Compound & Theory & Free energy change per solute atom on segregation from the bulk to grain boundaries [eV] \\
\hline
Ba in Al at 550 K & ML-DFT-r2SCAN & -2.25 \\
S in W at 600 K & ML-DFT-r2SCAN & -2.93 \\
Tc in an hcp Co matrix (T = 850 K) & ML-DFT-r2SCAN & -0.22 \\
Au with Ti in solid solution (600 K) & ML-DFT-r2SCAN & -0.13 \\
Co with Mo in solid solution (450 K) & ML-DFT-r2SCAN & -0.28 \\
Al with B in solid solution (600 K) & ML-DFT-r2SCAN & -0.81 \\
Ag with Se in solid solution (850 K) & ML-DFT-r2SCAN & -0.30 \\
Ag with Hg in solid solution (550 K) & ML-DFT-r2SCAN & -0.14 \\
W with Re in solid solution (550 K) & ML-DFT-r2SCAN & -0.58 \\
Mo with Tc in solid solution (850 K) & ML-DFT-r2SCAN & -0.34 \\
Cu with Sc in solid solution (550 K) & ML-DFT-r2SCAN & -0.83 \\
Ru with Ir in solid solution (550 K) & ML-DFT-r2SCAN & -0.16 \\
O in Pt at 450 K & ML-DFT-r2SCAN & -0.57 \\
Al with Pt in solid solution (550 K) & ML-DFT-r2SCAN & -0.57 \\
Au with Ir in solid solution (400 K) & ML-DFT-r2SCAN & -0.07 \\
Ni with P in solid solution (500 K) & ML-DFT-r2SCAN & -1.06 \\
Ni with In in solid solution (600 K) & ML-DFT-r2SCAN & -0.74 \\
Ti with La in solid solution (850 K) & ML-DFT-r2SCAN & -0.41 \\
Ti with Pb in solid solution (750 K) & ML-DFT-r2SCAN & -0.34 \\
Pt with La in solid solution (800 K) & ML-DFT-r2SCAN & -1.36 \\
Mo in an hcp Co matrix (T = 550 K) & ML-DFT-r2SCAN & -0.25 \\
Al with Ca in solid solution (400 K) & ML-DFT-r2SCAN & -1.14 \\
Se in Al at 450 K & ML-DFT-r2SCAN & -0.93 \\
Al with Se in solid solution (400 K) & ML-DFT-r2SCAN & -0.94 \\
W with Zn in solid solution (550 K) & ML-DFT-r2SCAN & -0.92 \\
S in Pt at 600 K & ML-DFT-r2SCAN & -1.21 \\
Ag with I in solid solution (600 K) & ML-DFT-r2SCAN & -0.63 \\
Ir with H in solid solution (650 K) & ML-DFT-r2SCAN & -0.56 \\
Al with W in solid solution (800 K) & ML-DFT-r2SCAN & -0.35 \\
Ge in Pd at 700 K & ML-DFT-r2SCAN & -0.59 \\
Co with Zr in solid solution (500 K) & ML-DFT-r2SCAN & -1.00 \\
Ag with La in solid solution (400 K) & ML-DFT-r2SCAN & -1.00 \\